# Properties predicted by machine learning for real and hypothetical materials (not first-principles results)

Compound & Space group & Method & Bulk modulus [GPa] \\
\hline
IrSc₃Zr & No. 12 & ML-r2SCAN meta-GGA & 85 \\
Ir₂MoOs & No. 63 & ML-r2SCAN meta-GGA & 363 \\
AlCaLaO₆Si & No. 216 & ML-r2SCAN meta-GGA & 223 \\
Cu₂GaInY & No. 129 & ML-r2SCAN meta-GGA & 94 \\
S₄Ti₃ & No. 176 & ML-r2SCAN meta-GGA & 75 \\
ordered Hf₀.₅Zr₁.₅Os₃Al & No. 160 & ML-r2SCAN meta-GGA & 236 \\
Al₂HfS₃ & No. 11 & ML-r2SCAN meta-GGA & 29.4 \\
ZnSiO3 & Ibam & ML-r2SCAN meta-GGA & 80 \\
AuCuPd₂Sc₄ & No. 166 & ML-r2SCAN meta-GGA & 113 \\
K4Pd2O & Pmma & ML-r2SCAN meta-GGA & 23.5 \\
AgH₄O₄P & No. 14 & ML-r2SCAN meta-GGA & 36.1 \\
CuO₃P & No. 12 & ML-r2SCAN meta-GGA & 44.1 \\
HfLa₂O₆Ru & No. 14 & ML-r2SCAN meta-GGA & 181 \\
HgMnTe₂ & No. 160 & ML-r2SCAN meta-GGA & 36.0 \\
Bi₇O₄₈Sb₈Sr₁₆Tb & No. 148 & ML-r2SCAN meta-GGA & 125 \\
C₁₄H₁₂Br₂O₂ & No. 2 & ML-r2SCAN+rVV10 & 12.6 \\